Approximate values from a learned model for real and hypothetical materials (not simulated directly).

When Ca3Hf5Zr2N10 (C2/m) is calculated with ML-r2SCAN, the estimated band gap is 0.0 eV. We ran ML-r2SCAN+U on orthorhombic CuMgIrO4 (Imma, no. 74) and found that its estimated band gap is 0.0 eV.